At the ML-r2SCAN level, NaInO2 (sodium indate) [P6_3/mmc] (remark: without LO-TO splitting) shows a highest Γ-point phonon frequency of 543 cm⁻¹.
At the ML-r2SCAN level, La and Mg on each other's sites in La6Mg23P [Fm-3m] (charge: 0) shows an E_f (close antisite pair) of 1.80 eV.